Output of a DFT surrogate for real and hypothetical materials

When ZrNIrCu in F-43m is calculated with ML-DFT-r2SCAN, the elastic constant (C44) is 77.3 GPa.
When Ca3CuSi in Cmcm is calculated with ML-DFT-r2SCAN, the elastic constant (C44) is 24.3 GPa.
We ran ML-r2SCAN+rVV10 on LaCu2Sb2O4S2 in I4/mmm and found that its elastic constant (C44) is 28.0 GPa.
We ran ML-DFT-r2SCAN on NpOCl in P4/nmm and found that its elastic constant (C44) is 31.5 GPa.
When CdIn5O7F in P21/m is calculated with ML-r2SCAN+U, the elastic constant (C44) is 40.9 GPa.
When Ca3Ga3TaGe2O14 in P321 is calculated with ML-DFT-r2SCAN, the elastic constant (C44) is 39.8 GPa.
When Sn9As4P2Se18 in R-3m is calculated with ML-r2SCAN+rVV10, the elastic constant (C44) is 19.6 GPa.
When Po3SO8 in P-1 is calculated with ML-r2SCAN+rVV10, the elastic constant (C44) is 26.2 GPa.
We ran ML-DFT-r2SCAN on Ca3ScTi8 in R3m and found that its elastic constant (C44) is 25.4 GPa.
We ran ML-DFT-r2SCAN on Rh3AgGa4 in P4/mmm and found that its elastic constant (C44) is 58.0 GPa.
We ran ML-DFT-r2SCAN on Y2Rh3AuGe4 in P-4m2 and found that its elastic constant (C44) is 45.5 GPa.
When Zr5Bi2S8N10 in Cmmm is calculated with ML-r2SCAN+rVV10, the elastic constant (C44) is 25.1 GPa.
We ran ML-DFT-r2SCAN on LiPd3Rh2F20 in I4/mcm and found that its elastic constant (C44) is 20.2 GPa.
When Mg8B2MoPd3O6 in Cm is calculated with ML-DFT-r2SCAN, the elastic constant (C44) is 74.7 GPa.
When Pd3RhSn2 in Immm is calculated with ML-DFT-r2SCAN, the elastic constant (C44) is 50.0 GPa.
When Li2ZnSiO4 in Pmn21 is calculated with ML-DFT-r2SCAN, the elastic constant (C44) is 53.2 GPa.